Estimates, from a fitted model

For each compound: ML-estimated high-frequency dielectric constant; ML-estimated formation enthalpy per atom [eV/atom]; ML-estimated rigidity [gigapascals]
Ba5Co4O12: 5.1 -2.16 45
NiPSe0.01S2.99: 7.3 -0.44 22
BaSc2Fe2O7: 4.73 -2.89 66
PSb: 23.7 -0.04 28
CsTaO3: 3.85 -2.87 40
Sn3GeF16: 2.11 -2.53 23
CrSbS4 (C2/m): 10.6 -0.50 25
RbFe(WO4)2: 3.50 -2.12 22
GeP2S6: 5.2 -0.33 9
Zn0.52Co0.48O: 4.47 -1.54 61
Pb0.52Sn0.48Te: 39.6 -0.34 23
PbNCl: 5.5 -0.34 16
Sr3Nb2F16: 2.30 -3.73 26
Sb1.94P0.06O3: 4.69 -1.50 21
HgAs2: 15.5 0.02 17
YTeH2I2Cl: 4.67 -1.04 8
Cd3As3ClO10: 3.29 -1.50 31
Ca2PtN2: 9.0 -0.82 46
Mg3ZnCdTe5: 5.7 -0.83 14
Yb2MnO4: 4.08 -3.20 52
AgBF2: 2.88 -1.82 10
Ca0.45Fe0.55O: 4.52 -2.30 48
Cs0.99K0.01Cl: 2.60 -2.31 9
HgYb2S4: 6.1 -1.57 23
Ag2BiCl5: 4.37 -0.83 7.1
HgFe2S4: 8.5 -0.47 18
La5O4(TeO3)2Cl3: 3.88 -2.94 30
HfBr2.6978Cl0.1722 (P63/mcm): 7.1 -1.57 10
CsYbO2 (R-3m): 3.69 -2.93 40
TmTi2AgS6: 10.5 -1.46 30
CsF0.3Cl0.7: 2.47 -2.43 8
Sm2MnO4: 4.26 -3.30 60